# Learned estimates of DFT results for materials that may not exist (not calculations)

the β-Al1.25In0.5Ga0.25O3–β-Al0.25In0.25Ga1.5O3 heterointerface, pseudomorphic on β-Ga2O3(−201) was studied in an ML model of a dielectric-dependent hybrid+SOC (remark: this method failed a lab check), where its hole barrier from the first layer into the second equals -0.03 eV.